Learned estimates of DFT results:

1. RbHTeOF4 in P21, no. 4: ML-r²SCAN shifted to the HSE06 gap optical absorption coefficient for vertical transitions at a wavelength of 589 nm 0.0 per μm
2. Ca3Hf6Zn5S7O25 in Fdd2, no. 43: ML-r²SCAN shifted to the HSE06 gap optical absorption coefficient for vertical transitions at a wavelength of 589 nm 0.0 per μm